Mn₄Al₃Si (P4/mmm, tetragonal); ML-PBEsol; electrical resistivity at 300 K 30 uOhm cm
MnCo₄Ge₃ (Pmmm, orthorhombic); ML-PBEsol; electrical resistivity at 300 K 23 uOhm cm
TaTi₂N₂ (R3̄m, rhombohedral); ML-r²SCAN; electrical resistivity at 300 K 26 uOhm cm
NaC₆ (P6/mmm, hexagonal); ML-r²SCAN; electrical resistivity at 300 K 6 uOhm cm
Sr₂Ga₁₀CuPt₄ (F4̄3m, cubic); ML-r²SCAN; electrical resistivity at 300 K 43 uOhm cm
BaRhHg (Pnma, orthorhombic); ML-r²SCAN; electrical resistivity at 300 K 68 uOhm cm
ThCoGa (P6̄2m, hexagonal); ML-r²SCAN; electrical resistivity at 300 K 53 uOhm cm
CaCdNi₂H₆ (Fm3̄m, cubic); ML-PBEsol; electrical resistivity at 300 K 5 uOhm cm
Au₈C₄Se₃ (C2/m, monoclinic); ML-r²SCAN; electrical resistivity at 300 K 38 uOhm cm
LaZnSi (P6₃/mmc, hexagonal); ML-r²SCAN; electrical resistivity at 300 K 61 uOhm cm
Hf₆MoSc₅ (Cmmm, orthorhombic); ML-r²SCAN; electrical resistivity at 300 K 119 uOhm cm
ZrSb₂ (Cmcm, orthorhombic); ML-r²SCAN; electrical resistivity at 300 K 40 uOhm cm